Estimates for ideal, clean interfaces

Within ML-r2SCAN+rVV10, GaN (101̄0) [P6₃mc] on a BaAl₂Te₄ (100) [P4/nbm] substrate is found to have a W_sep of 0.38 J m-2.
HfH₂ (101) [I4/mmm] on a BaSiF₆ (112̄0) [R3̄m] substrate was studied in ML-r2SCAN+rVV10 (remark: this method failed a lab check: work of separation), where its W_sep equals 0.45 J m-2.
Ni₃C (101̄4) [R3̄c] on a Mo₃Si (100) [Pm3̄n] substrate was studied in ML-r2SCAN+rVV10, where its W_sep equals 4.98 J m-2.
Within ML-r2SCAN+rVV10, ScPt₃ (100) [Pm3̄m] on a ZnAl₂Te₄ (100) [I4̄] substrate (remark: this method failed a lab check: work of separation) is found to have a W_sep of 2.12 J m-2.
Nb₃Sn (111) [Pm3̄n] on a Ho (0001) [P6₃/mmc] substrate was studied in ML-r2SCAN+rVV10, where its W_sep equals 3.19 J m-2.
TiSi (110) [Pnma] on a LaMg₃ (100) [Fm3̄m] substrate was studied in ML-r2SCAN+rVV10, where its W_sep equals 2.2 J m-2.
Within ML-r2SCAN+rVV10, SmRh (110) [Pm3̄m] on a Sr₃Sn₂O₇ (100) [Cmcm] substrate (remark: this method failed a lab check: work of separation) is found to have a W_sep of 1.57 J m-2.
Within ML-r2SCAN+rVV10, P42/mnm IrO2(101) on C2/m Lu2Si2O7(010) (remark: this method failed a lab check: work of separation) is found to have a W_sep of 1.11 J m-2.